* Se74Sn10Te16 glass: ML-r2SCAN+rVV10 (remark: a learned potential made the glass) Young's modulus of elasticity 14.8 GPa
* amorphous Si58Sc42 oxynitride with 39% N: an ML model of a learned potential mass per unit volume 3.17 g/cm^3
* cesium lithium platinum chloride (CsLiPtCl6) [#149]: ML-HSE06 predicted band-gap energy 3.58 eV
* Pd2Pt5P2 [P-1]: ML-r2SCAN modulus of rigidity (G) 46.5 GPa
* ErNaO8S2 [#11]: ML-r2SCAN valence-band hole effective mass 5.8 m_e
* tungsten nickel boride (W4NiB5) [#63]: ML-LDA modulus of rigidity (G) 215 GPa
* GaN(000-1) contacted by Ag: ML-r2SCAN interfacial energy σ 1.67 J/m2
* amorphous Ge0.9Al0.1O1.95 on 3C-SiC: ML-r2SCAN with hybrid band edges (remark: a learned potential made the glass; this method failed a lab check) CBO (Ge0.9Al0.1O1.95 relative to 3C-SiC) 0.86 eV
* amorphous Al85Ti15 oxide: ML-r2SCAN+rVV10 (remark: a learned potential made the glass) Young's modulus of elasticity 158 GPa
* lanthanum copper magnesium sulfide (LaCuMgS3) [#63], Ni at the Cu position: ML-r2SCAN+rVV10 with HSE06 band edges (remark: further charges may be stable) acceptor level (0/−) above E_v 1.72 eV
* YZn(111) (Pm-3m)/TaIrTe4(001) (Pmn21) junction: ML-r2SCAN+rVV10 (remark: this method failed a lab check) interfacial work of separation 1.66 J/m2
* Y-Zn-Sn compound Y2Zn3Sn [#69], Zn and Sn on each other's sites, charge: 0: ML-r2SCAN close anti-site pair energy 0.51 eV
* strontium yttrium lithium telluride (SrYLiTe3) [#62]: ML-r2SCAN+rVV10 valence-band hole effective mass 0.63 m_e
* InLa6S8ScZr6 (010) [#25]: ML-PBEsol surface energy γ 0.94 J/m2
* GaAs0.1875Sb0.8125/Al0.75Ga0.25As heterojunction, strained to GaAs (110): ML-HSE06 + spin-orbit coupling (remark: this method failed a lab check) valence-band edge of GaAs0.1875Sb0.8125 above that of Al0.75Ga0.25As 1.46 eV
* Sc2GeO5 [Pnnm], interstitial Ge: ML-r2SCAN with HSE06 band edges (remark: further charges may be stable) donor level (+/0) above E_v 3.93 eV
* Zn-Pt compound ZnPt3 [#221], (110) surface: ML-r2SCAN work function 4.97 eV
* F6H5O2Sb [#15]: ML-r2SCAN+rVV10 predicted band-gap energy 5.69 eV
* InSe [R3m], As on Se's site: ML-r2SCAN+rVV10 with HSE06 band edges (remark: further charges may be stable) acceptor level (0/−) above E_v 0.07 eV
* VCrMn4Co6B6 [Pm], (010) surface: ML-r2SCAN work function 4.36 eV
* β-Ga2O3(100) contacted by ScGa2: ML-r2SCAN interfacial energy σ -1.46 J/m2
* indium aluminum oxide (In4Al2O9) [#14], antisite In on the Al sublattice: ML-HSE06 (remark: further charges may be stable) acceptor level (0/−) above E_v 4.06 eV
* glassy Ir6Pd35Ta59: ML-r2SCAN (remark: a learned potential made the glass) per-atom formation energy -0.11 eV per atom
* In-Mn-Zn compound InMnZn4 [#51], (001) surface: ML-r2SCAN surface energy γ 0.84 J/m2
* Cu2GaAlSe4 [I-42m], Si on Al's site, in the growth that favours it most: ML-r2SCAN with HSE06 band edges (remark: further charges may be stable) defect formation energy at mid-gap 0.62 eV
* SeTa4Te (100) [#99]: ML-r2SCAN surface energy γ 0.85 J/m2
* Ta0.59Zr0.24Ti0.17O2.295 glass: ML-r2SCAN+rVV10 (remark: a learned potential made the glass) per-atom formation energy -3.21 eV per atom
* barium cobalt fluoride (BaCoF5) [#71]: ML-r2SCAN+U valence-band hole effective mass 6.6 m_e
* amorphous Si87Mg13 oxide: ML-r2SCAN (remark: a learned potential made the glass) ΔE_form -2.91 eV per atom
* In0.75Al0.25As0.3125P0.125Sb0.5625/In0.3125Al0.6875Sb heterojunction, strained to GaSb (001): ML-HSE06 + spin-orbit coupling (remark: this method failed a lab check) conduction-band edge of In0.3125Al0.6875Sb above that of In0.75Al0.25As0.3125P0.125Sb0.5625 0.73 eV
* yttrium copper oxide (Y8Cu7O19) [#15], neutral O vacancy defect, oxygen-rich environment: ML-r2SCAN E_form 2.30 eV
* BCF4NO3 [#2]: ML-r2SCAN+rVV10 K_0 14.9 GPa